Machine-learning estimates, not calculations

crystal, theory, work of separation (WoS) [J/m2]
Ti3O(0001) (P-31c)/Ni2In3(10-10) (P-3m1), estimated r2SCAN+rVV10, 3.86